Machine-learning estimates for real and hypothetical materials.

When amorphous B$_{38}$Se$_{46}$Si$_{16}$ is calculated with ML-r2SCAN with HSE06's shift (remark: a learned potential made the glass; this method failed a lab check), the predicted Tauc gap is 2.2 eV.
We ran ML-r2SCAN meta-GGA on amorphous Lu$_{10}$Nb$_{11}$Ti$_{32}$Y$_{47}$ (remark: a learned potential made the glass) and found that its formation energy is 0.2 eV/atom.
When ErAsO$_4$ (I4$_1$/amd) is calculated with ML-r2SCAN meta-GGA, the static dielectric constant is 9.
We ran ML-r2SCAN meta-GGA on IrNiTm (Imma) and found that its formation energy is -0.7 eV per atom.
We ran ML-HSE06 hybrid DFT on Sr12Pd5In (Immm) and found that its predicted band gap is 0.0 eV.
We ran ML-r2SCAN meta-GGA on Ga$_4$Cu$_4$YCa (001) (P4/mmm) and found that its work function is 2.6 eV.
We ran ML-r2SCAN+rVV10 with HSE06 band edges on the BaAgP(0001)/Li$_2$PdO$_2$(001) heterointerface, coincidence cell 2 and found that its valence offset (film less substrate) is 2.5 eV.
We ran ML-r2SCAN meta-GGA on amorphous B$_{42}$Co$_{45}$Si$_{13}$ (remark: a learned potential made the glass) and found that its density is 6.7 g/cm³.
We ran ML-r2SCAN meta-GGA on PtSn on AlN(10-10) and found that its interface energy is 2.3 J/m².
We ran ML-HSE06 hybrid DFT on ZrV2S4 (Cm) and found that its electronic permittivity is 10.
When the MgS$_{0.3125}$Se$_{0.6875}$/ZnSe$_{0.5}$Te$_{0.5}$ interface (substrate: InP(001)) is calculated with ML-HSE06 + SOC (remark: this method failed a lab check), the electron barrier from the first layer into the second is -0.2 eV.
When MgO<sub>8</sub>Sb<sub>2</sub>Ti (R-3m) is calculated with ML-HSE06 hybrid DFT (remark: without LO-TO splitting), the highest zone-center phonon is 816 cm⁻¹.
When C7H6O4N3S2Cl (P1) is calculated with ML-r2SCAN meta-GGA, the electron effective mass is 7 electron masses.
When RhGa$_9$ZnVMg$_7$ (118) (I4/mmm) is calculated with ML-r2SCAN meta-GGA, the adsorption energy of H by r2SCAN is -0.3 eV.
We ran ML-HSE06 hybrid DFT on FePb$_4$Cs$_3$F$_{12}$ (Immm) and found that its predicted band gap is 3.3 eV.
We ran ML-r2SCAN+rVV10 on KBiS$_2$(11$\bar{2}$0) grown on Si(111) (remark: this method failed a lab check) and found that its work of separation is 1.6 J/m².
When amorphous W70Ti23Cu7 is calculated with ML-r2SCAN meta-GGA (remark: a learned potential made the glass; the modulus is about 15% above a fully relaxed glass's), the Young's modulus is 173 GPa.
When the SiGe(110)/Mg$_2$Si(110) heterointerface is calculated with ML-r2SCAN+rVV10 with HSE06 band edges, the valence offset (film less substrate) is 0.3 eV.
When Na$_2$GeTe$_3$ (Cmc2$_1$) is calculated with ML-r2SCAN+rVV10, the formation energy is -0.6 eV per atom.
We ran ML-r2SCAN+rVV10 on HfSi$_2$(021) grown on Ar(100) (remark: this method failed a lab check) and found that its work of separation is 0.1 J/m².
When amorphous Si$_{0.35}$Ta$_{0.31}$Te$_{0.19}$La$_{0.15}$O$_x$N$_y$ (N/(N+O) = 0.48) is calculated with ML-r2SCAN with HSE06's shift (remark: a learned potential made the glass; this method failed a lab check), the predicted Tauc gap is 3.3 eV.
We ran ML-r2SCAN meta-GGA on Al$_4$ZnGa (I4$_1$/amd) and found that its plasma frequency is 7.7 eV.
We ran ML-r2SCAN meta-GGA on Lu$_{23}$Sr$_{12}$SbO$_{48}$ (Cm) and found that its predicted band gap is 2.7 eV.
We ran ML-r2SCAN+rVV10 on Mo(110) on Ti2N(101) (anti-rutile structure) (remark: this method failed a lab check) and found that its work of separation is 3.7 J/m².